These calculated values have been blurred a little, so none is exact.

With approximate HSE06, the transition level below conduction band (+2/0) for interstitial H next to interstitial H in α-quartz GeO2 (P3121) is about 1.64 eV.
Question: For O_N-O_N in hexagonal BN (remark: the host may rearrange around O_N–O_N(-2)), what is the transition level below conduction band (-1/-2) in approximate HSE06? Answer: 0.25 eV.
With approximate HSE06, the transition level below conduction band (0/-3) for N_O-Mg_Zr in monoclinic ZrO2 (P2_1/c) is about 2.94 eV.
What does approximate HSE06 give for the transition level below conduction band (+1/-1) of Va_In-Sn_Ga in ZnGaInO4 (P2/m, long-range-ordered alloy) (remark: the host may rearrange around Sn_Ga–v_In(+1); Sn_Ga–v_In(-1) can rearrange into a lower defect; Sn_Ga–v_In can rearrange into a lower defect)? 2.2 eV.
The value we adopt for the approximate HSE06 transition level below conduction band (+2/+1) of a vacancy of O next to a vacancy of O in cubic Y2O3 (Ia-3) is about 2.54 eV.
In approximate PBE0, the transition level below conduction band (0/-2) associated with C on O's site next to S on O's site in β-Ga2O3 (C2/m) (remark: at or just beyond a band edge in HSE06) is about 0.41 eV.
We consider Zr_Al-F_O in alpha-Al2O3 (R-3c), for which the approximate HSE06 transition level below conduction band (+2/+1) is 2.18 eV.
According to approximate HSE06, the transition level below conduction band (0/-1) for the N_O defect in rock-salt MgO equals 4.3 eV.
This section concerns S on Ge's site next to interstitial O in diamond-cubic Ge (Fd-3m), whose transition level below conduction band (+1/0) in approximate HSE06 is 0.2 eV.
Question: For a vacancy of S next to a vacancy of S in 2H-WS2 (P63/mmc) (remark: v_S–v_S(-2) has its parts in two layers), what is the transition level below conduction band (-1/-2) in approximate HSE06? Answer: 0.4 eV.
The approximate HSE06 transition level below conduction band (0/-1) for the N_i defect in 4H-SiC (P6_3mc) (remark: N_i can rearrange into a lower defect) is 1.36 eV.
In this work, the transition level below conduction band (+1/0) for Si_Hf-Si_Hf in zircon-type HfSiO4 at the approximate HSE06 level is 6.71 eV.
For reference, the approximate HSE06 transition level below conduction band (+1/0) for S_C-Mg_Si in 4H-SiC (P6_3mc) is about 3.2 eV.
Going by approximate HSE06, the transition level below conduction band (-1/-2) for the Fe_Al defect in α-Al2O3 should be 0.6 eV.
